| formula | symmetry | method | absorptive part of the interband relative permittivity at 1.5 eV |
|---|---|---|---|
| Nb5Mo4Al | P4/mmm | ML-r2SCAN | 40.3 |
| TiNiRhAu | F-43m, #216 | ML-r2SCAN | 28.1 |